crystal & symmetry & case & functional & unrelaxed formation energy [eV] \\
\hline
NiBaO2 & P4/nmm, no. 129 & neutral point defect V_Ni, Ni-rich & ML-r2SCAN & 3.05 \\
As$_{2}$CaMn$_{2}$ & P$\bar{3}$m1 & neutral arsenic-site vacancy, arsenic-rich environment & ML-r2SCAN & 4.13 \\
BaIn$_{2}$PtSr & P4/mmm & neutral platinum-site vacancy, platinum-rich environment & ML-r2SCAN & 2.35 \\
B$_{4}$Pd$_{2}$RhTi & P6$_{3}$/m & neutral titanium-site vacancy, titanium-rich environment & ML-r2SCAN & 3.67 \\
Nb$_{2}$O$_{3}$Ra & I4/mmm & neutral niobium-site vacancy, niobium-rich environment & ML-r2SCAN & 2.69 \\
AgS$_{7}$SnY$_{3}$ & P6$_{3}$ & neutral silver-site vacancy, silver-rich environment & ML-r2SCAN & 1.27 \\
GeNbTa$_{2}$ & Cmcm & neutral tantalum-site vacancy, tantalum-rich environment & ML-r2SCAN & 2.91 \\
Cu$_{4}$S$_{8}$Ta & P6$_{3}$/mmc & neutral tantalum-site vacancy, tantalum-rich environment & ML-r2SCAN & 6.9 \\
Ba$_{6}$O$_{24}$Os$_{4}$Ru$_{5}$ & I4/mmm & neutral barium-site vacancy, barium-rich environment & ML-r2SCAN & 6.9 \\
Dy$_{2}$O$_{3}$ (dysprosium oxide) & C2/m & neutral dysprosium-site vacancy, dysprosium-rich environment & ML-r2SCAN & 15.7 \\
ordered In$_{0.875}$Al$_{0.125}$Sb & F$\bar{4}$3m & neutral indium-site vacancy, indium-rich environment & ML-r²SCAN+rVV10 & 3.13 \\
C$_{18}$H$_{30}$O$_{2}$ & P$\bar{1}$ & neutral carbon-site vacancy, carbon-rich environment & ML-r2SCAN & 5.08 \\
MnSn & P213 & neutral Sn vacancy, Sn-rich & ML-r2SCAN & 1.30 \\
Ag$_{4}$Au$_{8}$In & Pmm2 & neutral silver-site vacancy, silver-rich environment & ML-r2SCAN & 0.67 \\
LaFeP3 & P-1 & neutral P vacancy, P-rich & ML-r2SCAN & 1.83 \\
NbMg2 & P63/mmc & neutral Mg vacancy, Mg-rich & ML-r²SCAN+rVV10 & 2.00 \\